{"formula": "CaLaNi2AsP", "sg": "R3m, rhombohedral", "xc": "ML-DFT (r2SCAN)", "unscreened plasma energy of free electrons [eV]": 3.42}
{"formula": "C3Rh5N2", "sg": "P4/mbm", "xc": "ML-DFT (r2SCAN)", "unscreened plasma energy of free electrons [eV]": 4.14}
{"formula": "LaZn8Ag3Pt6", "sg": "Imm2", "xc": "ML-DFT (r2SCAN)", "unscreened plasma energy of free electrons [eV]": 4.15}
{"formula": "Mn2ZnN", "sg": "C2/m, monoclinic", "xc": "ML-DFT (r2SCAN)", "unscreened plasma energy of free electrons [eV]": 2.87}
{"formula": "Sr2GaAuAl4", "sg": "Amm2", "xc": "ML-DFT (r2SCAN)", "unscreened plasma energy of free electrons [eV]": 4.00}
{"formula": "Y3Pd2Sn", "sg": "P4/mmm, tetragonal", "xc": "ML-DFT (r2SCAN)", "unscreened plasma energy of free electrons [eV]": 4.40}
{"formula": "In50Ga8Bi5Au12", "sg": "I-4m2", "xc": "ML-DFT (r2SCAN)", "unscreened plasma energy of free electrons [eV]": 4.12}
{"formula": "Sr3Zn3Bi", "sg": "P63/m", "xc": "ML-DFT (r2SCAN)", "unscreened plasma energy of free electrons [eV]": 2.73}
{"formula": "BaNi3Bi4", "sg": "Fmmm, orthorhombic", "xc": "ML-r²SCAN+rVV10", "unscreened plasma energy of free electrons [eV]": 2.93}
{"formula": "GaSi3Ru3W4", "sg": "Pbam, orthorhombic", "xc": "ML-DFT (r2SCAN)", "unscreened plasma energy of free electrons [eV]": 3.24}
{"formula": "Y3Sr3PtGa2", "sg": "P-62m, hexagonal", "xc": "ML-DFT (r2SCAN)", "unscreened plasma energy of free electrons [eV]": 2.19}
{"formula": "La4Y3Ru", "sg": "P4/mmm, tetragonal", "xc": "ML-DFT (r2SCAN)", "unscreened plasma energy of free electrons [eV]": 2.81}